Properties predicted by machine learning for materials that may not exist (not simulated directly)

According to ML-DFT-r2SCAN, ZrCo3Ni2 intermetallic [P-3m1, No. 164] has an elastic modulus (E) of 166 GPa.
At the ML-DFT-r2SCAN level, CaMg20Ga3Ge3Mo6 [R-3m, No. 166] shows an elastic modulus (E) of 111 GPa.
At the ML-DFT-r2SCAN level, the tantalum boride TaB6 [R-3m, No. 166] shows an elastic modulus (E) of 457 GPa.
At the ML-DFT-r2SCAN level, SrRhNi2 [R-3m] shows an elastic modulus (E) of 94 GPa.
At the ML-r2SCAN+rVV10 level, Rb15Ba2BeSi3As11 [I4/mcm, No. 140] shows an elastic modulus (E) of 30 GPa.
At the ML-r2SCAN+rVV10 level, AsPd2Te4 [P2_1/m, No. 11] shows an elastic modulus (E) of 48 GPa.
According to ML-DFT-PBEsol, Ga3Pd8Pt5Au3 intermetallic [Cmmm, No. 65] has an elastic modulus (E) of 137 GPa.
According to ML-DFT-r2SCAN, Li2BaSn intermetallic [Pmmn, No. 59] has an elastic modulus (E) of 39 GPa.
At the ML-DFT-r2SCAN level, Y3CoIr2Ag2Sn [Amm2] shows an elastic modulus (E) of 103 GPa.
At the ML-DFT-r2SCAN level, the lithium copper sulfide Li2CuS3 [C2/m, No. 12] shows an elastic modulus (E) of 58 GPa.
At the ML-DFT-r2SCAN level, Ag2ScZn2AlTe2O12 [I4_1/acd, No. 142] shows an elastic modulus (E) of 138 GPa.
According to ML-DFT-r2SCAN, the nickel cobalt selenide NiCo3Se4 [P-43m, No. 215] has an elastic modulus (E) of 61 GPa.
According to ML-DFT-r2SCAN, the palladium gallium antimonide Pd8Ga2Sb [C2/m, No. 12] has an elastic modulus (E) of 98 GPa.
At the ML-DFT-r2SCAN level, the aluminum zinc nickel oxide AlZn24Ni4O3 [P4/nmm, No. 129] shows an elastic modulus (E) of 126 GPa.
According to ML-DFT-r2SCAN, the indium lead tantalum oxide InPbTaO6 [P-1, No. 2] has an elastic modulus (E) of 172 GPa.
According to ML-DFT-PBEsol, CaLa2Ga2Au4 [Cmmm] has an elastic modulus (E) of 60 GPa.
According to ML-DFT-r2SCAN, CsNp(SO4)2 [P2_1/c, No. 14] has an elastic modulus (E) of 43 GPa.
At the ML-DFT-r2SCAN level, La7Hf3Pt19Rh10 intermetallic [P-62m, No. 189] shows an elastic modulus (E) of 172 GPa.
According to ML-r2SCAN+rVV10, C20H20N2O8 [C2, No. 5] has an elastic modulus (E) of 18 GPa.
At the ML-DFT (LDA) level, Sr3Mg11Sn3Pd13 intermetallic [P2_1/c, No. 14] shows an elastic modulus (E) of 80 GPa.
At the ML-r2SCAN+rVV10 level, the calcium niobium tungsten oxide Ca2NbWO6 [P2_1/c, No. 14] shows an elastic modulus (E) of 215 GPa.
According to ML-r2SCAN+rVV10, CeTm2Th3ZnS12 [I4/mmm, No. 139] has an elastic modulus (E) of 92 GPa.
At the ML-r2SCAN+rVV10 level, NaLi2BO3 [Pnma] shows an elastic modulus (E) of 82 GPa.
At the ML-DFT-r2SCAN level, the yttrium vanadium ruthenium oxide Y3V3RuO12 [P-1, No. 2] shows an elastic modulus (E) of 236 GPa.